Rough figures, taken from calculations and perturbed at random.

If approximate r2SCAN+rVV10 is used for InSe(0001) [P63/mmc] with a SrV2O6(001) overlayer, the resulting work of separation is 1.2 J/m².
Our approximate r2SCAN+rVV10 with HSE06 band edges estimate of the hole barrier from the lower sheet into the upper for In2Se3-tet/SnSe2 bilayer (remark: unreliable, as it has next to no gap; this method failed a lab check: barrier for holes) is about -0.4 eV.
Approximate DFT (r2SCAN) | a substitutional P impurity at the N site neighboring a substitutional C impurity at the Ga site (PN–CGa) in GaN (remark: C_Ga–P_N(+5) may not be converged; C_Ga–P_N(+1) can rearrange into a lower defect; C_Ga–P_N can rearrange into a lower defect) | transition level above valence band (+5/+1) | about -0.21 eV
Q: What is the approximate DFT (r2SCAN) binding energy (positive if they attract) (Ca_Ga(-1) + Zn_Ga(0) → Ca_Ga–Zn_Ga(-1)) for a substitutional Zn impurity at the Ga site neighboring a substitutional Ca impurity at the Ga site (ZnGa–CaGa) in β-Ga2O3? A: about 0.0 eV.
